Estimates, from a fitted model

For each compound: ML-estimated highest Γ-point phonon frequency [cm⁻¹]; ML-estimated total thermal conductivity [W/m·K]; ML-estimated bulk modulus [GPa]
Zn0.5Ca0.5Se is 239 1.70 51
Nd2Mo2O9 is 894 2.40 105
Cs2HgC4N4 is 1999 1.40 12.0
NbGe3TlO9 is 987 1.86 60
tetragonal CaI2O4 [#141] is 732 1.74 41.5
Mg2GeS4 is 440 2.12 56
CuRh1.31Pt0.69Se4 is 261 1.78 97
YbRbZnS3 is 350 1.62 35.1
Bi1.9As0.1Se3 is 189 0.76 40.4
PtSe2Cl is 276 3.15 37.1
Zn2Ta2Mn2O9 is 799 2.64 153
Ce3Er9MnS20 is 349 1.11 79
PrPtO3 is 608 3.97 185
ErMg3P3 is 346 3.63 64
Mg2Ni3Te5 is 258 4.85 53
Al2Cu2S5 is 471 2.05 78
silver arsenide is 164 20.9 86
Cd0.4Mg0.6Te is 267 1.93 38.5
Cs3AsS3 is 382 0.57 14.9
NaMn2VWO8 is 920 1.77 92
Gd0.75Nd0.25Pd3As2 is 231 7.3 119
Ba3Ta2H6O11 is 2410 1.45 63
O7P8 is 979 6.5 11.2
CsKPdC2 is 1826 2.26 30.4
As3Si4 is 473 8.8 54
Y2ReN2 is 548 7.5 175
Si3S is 549 15.1 39.4
N2Na2Pt is 806 6.0 64
Ag2PtBr6 is 229 0.53 21.4
CaCoO2 is 609 4.73 109
Gd3Fe5S12 is 387 2.37 63
GaPdCl4 is 431 1.48 14.1